Surrogate-model predictions

compound & method & remark & work of separation [J/m²] \\
\hline
interface between Cu (111) and S-terminated Ti$_{2}$SC (0001) & estimated r2SCAN+rVV10 & this method has passed no lab check, and failed one on pairs that react & 1.8 \\
TbAs (100) [Fm$\bar{3}$m] on a LiRhO$_{2}$ (10$\bar{1}$4) [R$\bar{3}$m] substrate & estimated r2SCAN+rVV10 & this method failed a lab check: work of separation & 1.9 \\
LuIr$_{2}$ (110) [Fd$\bar{3}$m] on an YAg (110) [Pm$\bar{3}$m] substrate & estimated r2SCAN+rVV10 & - & 3.7 \\
MgAu (110) [Pm$\bar{3}$m] on an InSb (110) [F$\bar{4}$3m] substrate & estimated r2SCAN+rVV10 & this method failed a lab check: work of separation & 1.1 \\